Neural-network predictions for known or invented materials:

Task: estimate the ML-DD-RSH-CAM with spin-orbit coupling result for Na2PuS3 (C2/m).
Answer: estimated energy band gap 2.19 eV